About these data: all values are estimated by a machine-learned model of the named method and are neither calculated nor measured. Some random noise has been added.

For Ga on Ge's site next to Nb on Ge's site in zinc-blende SiGe (F-43m, an ordered alloy), ML-estimated HSE06 hybrid DFT gives the binding energy (neutral defects, energy cost of separating the pair) as 1.0 eV.
For Co on a lattice site paired with Sc on a lattice site (Co<sub>Si</sub>–Sc<sub>Si</sub>) in diamond cubic elemental silicon (No. 227), we find the ML-estimated HSE06 hybrid DFT binding energy (positive if they attract) (between neutral defects) to be 1.7 eV.
[ML-estimated HSE06 hybrid DFT] The overall cluster binding energy (all species neutral, positive when more stable than the fully separated parts) for a cluster of one Al and three Be substituted next to a vacancy in Ge is about 1.9 eV.
For the binding energy (neutral pair from neutral constituents, positive = bound) for the calcium-cobalt pair (Ca$_\text{Si}$–Co$_\text{i}$) in zinc blende Si$_{0.5}$Ge$_{0.5}$ (F-43m, chemically ordered alloy), the ML-estimated HSE06 hybrid DFT value is 2.0 eV.
Using ML-estimated HSE06 hybrid DFT, we find that the binding energy Eb for neutral pair from neutral constituents (positive if bound) for a Sc_i-Li_Si pair in zinc-blende SiGe (alloy with ordered site occupancy) is about 2.82 eV.
If ML-estimated HSE06 hybrid DFT is used for a single Al3V defect in diamond cubic Si (Fd-3m) after capturing interstitial F, the resulting incremental binding energy (separate cluster and interstitial minus the combined complex, all neutral) is 3.12 eV.
Within ML-estimated HSE06 hybrid DFT, the interstitial detachment energy (cost of moving the added interstitial far from the cluster, all species neutral) for an extra Li atom between lattice sites attached to a vacancy decorated with two Se on adjacent substitutional sites in α-germanium comes to about 1.9 eV.
The ML-estimated HSE06 hybrid DFT total binding energy (neutral cluster relative to all its separate neutral parts, positive if bound) for the vacancy-dopant cluster SbNV in Ge is 3.28 eV.
In the case of the complex formed by Mn at an interstitial site and a Pt-on-Ge substitution in zinc-blende SiGe (#216, ordered alloy), the binding energy Eb for neutral defects (isolated defects minus complex) from ML-estimated HSE06 hybrid DFT is 1.8 eV.
We consider a single Au interstitial trapped by a vacant site bordered by one Al in substitutional positions in α-Ge, for which the ML-estimated HSE06 hybrid DFT trap binding energy (last interstitial only, all species neutral, positive if trapped) is 4.0 eV.
The ML-estimated HSE06 hybrid DFT value of the pair binding energy (positive means attraction) for neutral defects for the In(Si)-Ta(i) associate in diamond cubic Si (Fd-3m, cubic) is 1.5 eV.
ML-estimated HSE06 hybrid DFT | $\mathrm{Na_{Si}}$-$\mathrm{Ni_{Si}}$ in zincblende Si$_{0.5}$Ge$_{0.5}$ (ordered mixed crystal) | binding energy (positive if they attract) (between neutral defects) | about 0.9 eV
